Estimated by a model fitted to DFT

Formula, Symmetry, Case, Method, Result
c-In₂O₃, -, fluorine–arsenic complex (FO–AsO), surrogate HSE06, binding energy (positive if they attract) (As_O(+5) + F_O(+1) → As_O–F_O(+6)) -1.29 eV
theta-Al₂O₃, -, yttrium–gallium complex (YAl–GaAl), estimated HSE06, binding energy (positive if they attract) (Ga_Al(0) + Y_Al(0) → Ga_Al–Y_Al(0)) 0.01 eV
zinc-blende ZnSe, F-43m, Mg on Zn's site next to interstitial Ni, ML-predicted HSE06, binding energy (positive if they attract) (Mg_Zn(0) + Ni_i(+2) → Mg_Zn–Ni_i(+2)) 0.08 eV
rocksalt MgO, -, hydrogen–hafnium complex (Hᵢ–Hf_Mg), ML-estimated HSE06, binding energy (positive if they attract) (Hf_Mg(0) + H_i(-1) → Hf_Mg–H_i(-1)) 0.78 eV
cubic diamond (C), -, titanium–beryllium complex (TiC–BeC), ML-predicted HSE06, binding energy (positive if they attract) (Be_C(-1) + Ti_C(0) → Be_C–Ti_C(-1)) 2.01 eV
alpha-OSn, -, zinc–silicon complex (ZnSn–SiSn), estimated HSE06, binding energy (positive if they attract) (Si_Sn(0) + Zn_Sn(-2) → Si_Sn–Zn_Sn(-2)) 0.07 eV
zincblende GaP, "F4̄3m, cubic", chromium–nitrogen complex (Crᵢ–N_P), ML-HSE06, binding energy (positive if they attract) (N_P(0) + Cr_i(+1) → N_P–Cr_i(+1)) 0.29 eV
zinc-blende AlAs, F-43m, Br on As's site next to interstitial Fe, surrogate HSE06, binding energy (positive if they attract) (between neutral defects) 0.47 eV
baddeleyite (O₂Zr), -, rhenium–barium complex (ReZr–BaZr), estimated HSE06, binding energy (positive if they attract) (Fermi level at the host's own trapped hole's level) -0.55 eV
o-HfO₂, "Pca2₁, orthorhombic", lithium–carbon complex (LiHf–CO), ML-predicted HSE06, binding energy (positive if they attract) (between neutral defects) 7.87 eV
4H-CSi, "P6₃mc, hexagonal", chlorine–aluminum complex (ClC–AlSi), surrogate HSE06, binding energy (positive if they attract) (Fermi level at mid-gap) 2.08 eV
tetragonal O₃SrTi, "I4/mcm, tetragonal", lithium–silicon complex (Liᵢ–Si_Ti), ML-HSE06, binding energy (positive if they attract) (between neutral defects) 0.08 eV